Estimated by a model fitted to DFT

Compound	Symmetry	Case	Functional	Remark	Charge-state transition level (0/+) referenced to the VBM [eV]
2H-tungsten diselenide	P6₃/mmc	Mg–N complex (Mg_W–Nᵢ)	ML-HSE06	shallow levels aren't counted	0.18